Calculated results with some random noise added

| formula | symmetry | case | theory | remark | result |
|---|---|---|---|---|---|
| wurtzite GaN | P63mc | Mn on Ga's site | approximate HSE | - | transition level above valence band (+2/+1) 0.26 eV |
| diamond-cubic Ge | - | interstitial molybdenum (Mo_i) diffusion, q = +1, unpaired electrons: 1 | approximate r²SCAN | The search reached its limit of time before it had tried every likely hop, so a lower path is likelier than usual; The program warned of excitonic_instability at the lowest form or on the highest hop, so an electronic state may not be the lowest; If the spin changes on the way, to 3 unpaired electrons, the barrier in r2SCAN could be as low as 0.68 eV; If the spin changes on the way, to 5 unpaired electrons, the barrier in r2SCAN in the smaller cell could be as low as 0.83 eV | migration barrier (in all three dimensions) 1.69 eV |
| 2H-AlN | - | boron–magnesium defect pair (B_Al–Mg_Al) | approximate HSE | - | binding energy (positive if they attract) (B_Al(0) + Mg_Al(0) → B_Al–Mg_Al(0)) 0.79 eV |
| zircon-type HfSiO4 | - | interstitial nitrogen (N_i) diffusion, q = -3 | approximate r²SCAN | - | migration barrier (along [0 1 0]) 1.39 eV |
| ferroelectric orthorhombic HfO2 | - | magnesium–nitrogen defect pair (Mg_Hf–N_O) | approximate HSE | the host may rearrange around Mg_Hf–N_O(0) | binding energy (positive if they attract) (Mg_Hf(-2) + N_O(+2) → Mg_Hf–N_O(0)) 1.56 eV |
| monoclinic ZrO2 | P21/c | Si on Zr's site next to Ti on Zr's site | approximate HSE | the host may rearrange around Si_Zr–Ti_Zr(+2); the host may rearrange around Si_Zr–Ti_Zr(+3) | transition level above valence band (+3/+2) 0.71 eV |
| α-quartz SiO2 | - | phosphorus–fluorine defect pair (P_Si–F_i) | approximate HSE | P_Si–F_i(0) is lower with its parts further apart; F_i can rearrange into a lower defect | binding energy (positive if they attract) (Fermi level at mid-gap) 1.22 eV |
| HfZrO4 | Pc | scandium–vacancy defect pair (Sc_Hf–v_O), ordered alloy structure | approximate HSE | - | transition level above valence band (-1/-2) 5.35 eV |
| zinc-blende GaP | - | interstitial aluminum (Al_i) diffusion, q = +1 | approximate r²SCAN | - | migration barrier (in all three dimensions) 0.93 eV |
| 4H-SiC | - | boron–nitrogen defect pair (B_C–N_C) | approximate HSE | - | binding energy (positive if they attract) (between neutral defects) 2.85 eV |
| beta-Ga2O3 | C2/m | Al on Ga's site next to interstitial O | approximate HSE | - | binding energy (positive if they attract) (between neutral defects) 0.32 eV |
| MoS2 | P63/mmc | Br migration by the interstitial mechanism, bulk 2H, charge +1 | approximate r²SCAN | The test that the top is a first-order saddle didn't settle | migration barrier (within the (0 0 1) plane) 0.34 eV |
| diamond cubic Si | Fd-3m | gold–carbon defect pair (Au_Si–C_i) | approximate HSE | Au_Si–C_i can rearrange into a lower defect | binding energy (positive if they attract) (Au_Si(0) + C_i(0) → Au_Si–C_i(0)) 1.48 eV |
| zinc-blende GaAs | - | arsenic–indium defect pair (As_Ga–In_Ga) | approximate HSE | - | binding energy (positive if they attract) (As_Ga(+1) + In_Ga(0) → As_Ga–In_Ga(+1)) -0.03 eV |
| β-Si3N4 | P63/m | Hf on Si's site next to Si on N's site | approximate HSE | - | transition level above valence band (-1/-2) 3.92 eV |
| sinoite (Si2N2O) | - | aluminum–hydrogen defect pair (Al_Si–H_i) | approximate HSE | - | binding energy (positive if they attract) (Al_Si(-1) + H_i(-1) → Al_Si–H_i(-2)) -0.47 eV |
| InGaZnO4 | P2/m | lithium–vacancy defect pair (Li_Zn–v_Ga), ordered alloy structure | approximate HSE | the host may rearrange around Li_Zn–v_Ga(+2); Li_Zn–v_Ga can rearrange into a lower defect; the host may rearrange around v_Ga(0); v_Ga can rearrange into a lower defect | binding energy (positive if they attract) (Fermi level at the valence band's top) 2.96 eV |
| cubic Y2O3 | Ia-3 | aluminum–calcium defect pair (Al_Y–Ca_Y) | approximate HSE | - | binding energy (positive if they attract) (between neutral defects) 0.39 eV |
| Al2O3 | R-3c | Sb migration by the interstitial mechanism, corundum, charge +5 | approximate r²SCAN | In r2SCAN a form with the displaced host atom further from the guest, or the host further rearranged, lies up to 0.7 eV below the lowest compact form | migration barrier (in all three dimensions) 4.36 eV |
| rock-salt MgO | - | interstitial arsenic (As_i) diffusion, q = -1 | approximate HSE | - | migration barrier (in all three dimensions) 1.39 eV |
| zinc-blende InP | - | beryllium–oxygen defect pair (Be_In–O_P) | approximate HSE | - | binding energy (positive if they attract) (Be_In(-1) + O_P(+1) → Be_In–O_P(0)) 0.86 eV |
| zinc-blende BAs | - | interstitial nitrogen (N_i) diffusion, q = -1 | approximate r²SCAN | - | migration barrier (in all three dimensions) 1.69 eV |